Estimates for ideal, clean interfaces

compound  functional  remark  work of separation [J/m²]
Pm-3m BaMoO3(110) on Pbam Bi2Al4O9(010)  surrogate r2SCAN+rVV10  this method failed a lab check: work of separation  0.92
ScPt (110)/Ca2Si (100) junction  surrogate r2SCAN+rVV10  this method failed a lab check: work of separation  1.39
Sn (101)/SrUO4 (01-12) junction  surrogate r2SCAN+rVV10  this method failed a lab check: work of separation  0.9
Mo-terminated MoB2 (0001) covered by Cu (111)  surrogate r2SCAN+rVV10  this method has passed no lab check, and failed one on pairs that react  3.97
TaNi2 (001)/Ti5Si3 (10-10) junction  surrogate r2SCAN+rVV10  -  4.68
C2/c Pd5B2(100) on I4/mcm Mo5Si3(101)  surrogate r2SCAN+rVV10  -  4.03
Pt3Ge (112)/InSb (110) junction  surrogate r2SCAN+rVV10  this method failed a lab check: work of separation  1.83
ZrW2 (100)/cubic GeTe (100) junction  surrogate r2SCAN+rVV10  this method failed a lab check: work of separation  3.32
Nb2GaC (10-10)/HgPo (110) junction  surrogate r2SCAN+rVV10  -  1.82
HfW2 (111)/HfB12 (111) junction  surrogate r2SCAN+rVV10  -  8.33
Ru (0001)/SrCl2 (111) junction  surrogate r2SCAN+rVV10  this method failed a lab check: work of separation  0.62
CoSn2 (110)/ZrN (100) junction  surrogate r2SCAN+rVV10  -  1.41
CaSnO3 (001) covered by Be (0001)  surrogate r2SCAN+rVV10  this method failed a lab check: a work of adhesion's change between two substrates  2.65
Nb3Pt (111)/CoPt (101) junction  surrogate r2SCAN+rVV10  -  4.07
Ir (100)/Bi2OS2 (001) junction  surrogate r2SCAN+rVV10  this method failed a lab check: work of separation  2.28
PdCu3 (111)/BaCO3 (100) junction  surrogate r2SCAN+rVV10  this method failed a lab check: work of separation  0.73
TbHg (111)/Ti3O (0001) junction  surrogate r2SCAN+rVV10  -  3.19
AgCl (110)/PbCl2 (100) junction  surrogate r2SCAN+rVV10  -  0.4
cubic La (100)/tetragonal MoO2 (100) junction  surrogate r2SCAN+rVV10  -  3.31
Hf2Si (001)/zinc-blende BN (110) junction  surrogate r2SCAN+rVV10  this method failed a lab check: work of separation  2.79
Pd3Te2 (021)/CaPdF6 (01-12) junction  surrogate r2SCAN+rVV10  this method failed a lab check: work of separation  0.98
I4/mcm Ta2Ni(110) on Cmc21 Ag5SbS4(110)  surrogate r2SCAN+rVV10  this method failed a lab check: work of separation  3.18
Pm-3m Ti3AlN(100) on P6/mmm SrAg5(10-10)  surrogate r2SCAN+rVV10  -  2.09
W5Si3 (101) covered by Cr (110)  surrogate r2SCAN+rVV10  this method has passed no lab check, and failed one on pairs that react  3.96
Fe (100)/NdGa2 (10-11) junction  surrogate r2SCAN+rVV10  -  3.12
Bi3Se4 (0001)/BiI3 (01-12) junction  surrogate r2SCAN+rVV10  this method failed a lab check: work of separation  0.2
Ti5Si4 (001)/CoPt (001) junction  surrogate r2SCAN+rVV10  -  4.67
GaF3 (10-14)/Ba2OTe (001) junction  surrogate r2SCAN+rVV10  -  0.54
VN (100)/Os (10-10) junction  surrogate r2SCAN+rVV10  -  3.23
NdGaO3 (110)/ZnF2 (101) junction  surrogate r2SCAN+rVV10  -  1.54
Pb(111) on NbO(110) (niobium monoxide structure)  surrogate r2SCAN+rVV10  this method has passed no lab check, and failed one on pairs that react  1.84
α-cristobalite-structured SiO2 (111) covered by Ca (001)  surrogate r2SCAN+rVV10  this method failed a lab check: a work of adhesion's change between two substrates  1.46